Estimated by a model fitted to DFT

formula; space group; system; theory; result
SiC; F-43m; mobile interstitial Ti in charge state 0, 3C; surrogate r2SCAN; migration energy 2.3 eV
rutile SnO2; -; interstitially diffusing Sb [+1]; estimated r2SCAN; kinetic barrier to long-range diffusion 0.8 eV
Al2O3; C2/m; W migration by the interstitial mechanism, θ-phase, charge +4; ML-predicted HSE06; hopping barrier for long-range diffusion 1.8 eV
germanium; -; Au on interstitial sites [+1]; ML-estimated r2SCAN; long-range migration barrier 0.17 eV
AlAs; F-43m; interstitial Ga atom with charge -1, zinc-blende; ML-estimated r2SCAN; rate-limiting migration barrier 1.14 eV
zinc-blende ZnTe; -; interstitial Co with charge 0; ML-predicted HSE06; diffusion barrier 0.35 eV
rhombohedral LiTaO3; -; +3 state of the I_O-V_O pair; ML-r2SCAN; migration barrier 2.63 eV
C; -; vacancy-mediated Ru_C (V_C partner) with charge 0, diamond-cubic; ML-estimated r2SCAN; migration enthalpy 8.3 eV